Estimates from a network trained on simulations for real and hypothetical materials (not simulated directly)

Calculations on La2AgP2O [C2/m] with ML-r²SCAN yield a phonon free energy at 200 K of 12.5 meV atom⁻¹. Calculations on SrPdBr4 [I4/mcm] with ML-r²SCAN yield a phonon free energy at 200 K of -15.6 meV atom⁻¹. Calculations on BaCu4PtO(PO4)4 [P42_12, no. 90] with ML-r²SCAN yield a phonon free energy at 200 K of 74.6 meV atom⁻¹. Calculations on Cu(NO3)2 [P2_1/c, no. 14] with ML-r2SCAN+U yield a phonon free energy at 200 K of 93.5 meV atom⁻¹. With ML-r2SCAN+rVV10, we obtain for PtHf2S5 [P-1, no. 2] a phonon free energy at 200 K of 19.9 meV atom⁻¹. With ML-r2SCAN+U, we obtain for ordered Hf0.5Zr0.5VF6 [Cmcm, no. 63] a phonon free energy at 200 K of 37.5 meV atom⁻¹. With ML-r²SCAN, we obtain for Sn3Sb4 [P-43m, no. 215] a phonon free energy at 200 K of -18.4 meV atom⁻¹. With ML-r2SCAN+rVV10, we obtain for Cd3SnP2Se2 [P-4m2, no. 115] a phonon free energy at 200 K of -1.4 meV atom⁻¹. Calculations on Na8B7F29 [Pnma, no. 62] with ML-r²SCAN yield a phonon free energy at 200 K of 61.2 meV atom⁻¹. With ML-r²SCAN, we obtain for C13H15N3S [Cc, no. 9] a phonon free energy at 200 K of 201.0 meV atom⁻¹. Calculations on Ca3TeSe2 [P-3m1] with ML-r2SCAN+rVV10 yield a phonon free energy at 200 K of 0.8 meV atom⁻¹. Calculations on Ni2PtN2 [I4/mmm] with ML-r²SCAN yield a phonon free energy at 200 K of 46.1 meV atom⁻¹.